Rough figures, taken from calculations and perturbed at random

α-quartz SiO2 (P3221), N on O's site next to S on O's site | approximate HSE06 hybrid DFT | (0/+) charge transition level below the CBM: 4.23 eV
o-HfO₂ (Pca2₁, #29), H interstitial complexed with a Hf monovacancy (Hᵢ–V_Hf) | approximate HSE06 hybrid DFT (remark: v_Hf–H_i(-5) may not be converged) | (5-/3-) charge transition level above the VBM: 4.95 eV